Source of all values: a machine-learned model estimating the named method's output, not calculations or measurements. Some random noise has been added.

Entry for interstitial Au bound to the P2V complex in Si: surrogate HSE06 capture energy (drop in energy on adding one neutral interstitial to the neutral cluster) = 5.3 eV.
For the bulk-to-interface segregation energy of the N_i defect at the junction of amorphous Hf0.6Mg0.4O1.6 and Si(001) (remark: an idealized interface; a learned potential made the glass), surrogate r2SCAN yields -1.2 eV.
The pair binding energy (neutral charge states, negative if unbound) obtained with surrogate HSE06 for a single Ru atom replacing Y directly beside a single N interstitial in Y2O3 (Ia-3) is 2.12 eV.
The relaxed work of separation that surrogate r2SCAN assigns to Al3Sc(111) on rock salt-type HfC(001) with 3/4 ML of H between them (remark: not checked against measurements) is about 1.0 J/m².
Using surrogate HSE06, we find that the pair binding energy for a single Na interstitial paired with Hf substituting for Si at nearest-neighbour distance in SiGe, ordered as zinc blende (the real alloy is random) (remark: all defects neutral) is 1.47 eV.
Evaluating the neutral-pair binding energy (positive when the pair is more stable than its separate neutral parts) for an interstitial Zr atom and Cl at a site normally held by P on neighbouring sites in zinc-blende InP with surrogate HSE06 gives 0.63 eV.
For the Au(111)/B-ended rhenium diboride-type ReB2(0001) boundary decorated with Cl at 0.86 monolayer coverage (remark: this method has passed no lab check, and failed one on pairs that react), surrogate r2SCAN+rVV10 gives the work of separation (relaxed, with the impurity staying on whichever surface gives the lower energy) as 1.2 J/m2.
For substitutional Au on the Mg site and the O vacancy in adjacent positions in the MgO (Fm-3m) lattice, the pair stabilization energy (energy saved by combining two neutral defects into a neutral complex) expected from surrogate HSE06 is 6.44 eV.
Q: What is the surrogate HSE06 pair stabilization energy (energy saved by combining two neutral defects into a neutral complex) for AlAs containing interstitial Co and the Fe_i defect as nearest neighbours? A: about 1.1 eV.
We report the surrogate r2SCAN dopant segregation energy (best interface site relative to the semiconductor interior, negative if the interface is preferred) for the O_i defect at the interface of Ge(001) with an overlayer of amorphous Al2Si2O7 (remark: an idealized interface; a learned potential made the glass) as -0.9 eV.
